# Learned estimates of DFT results for possibly hypothetical materials

formula; space group; theory; estimated electronic band gap [eV]
Cd3Ni4PbI8Br8; P21, monoclinic; ML-HSE06; 2.6